Estimates from a network trained on simulations

## rhombohedral Hf2Zr2GeC3 in R-3, No. 148
ML-r²SCAN results
resistivity ρ at 300 K: 22.7 μΩ·cm

## orthorhombic VAg3PtRh2 in Cmmm, No. 65
ML-r²SCAN results
resistivity ρ at 300 K: 17.3 μΩ·cm

## tetragonal Ca3Ti3AlBN2 in I-4, No. 82
ML-r²SCAN results
resistivity ρ at 300 K: 58 μΩ·cm

## cubic ZnPd3W4 in Pm-3m, No. 221
ML-r²SCAN results
resistivity ρ at 300 K: 20.7 μΩ·cm